Values estimated by a neural network for real and hypothetical materials (not calculations)

With ML-r²SCAN, we obtain for Sm2TeO6 in P212121 a hole effective mass along the c axis of 14.7 m_0.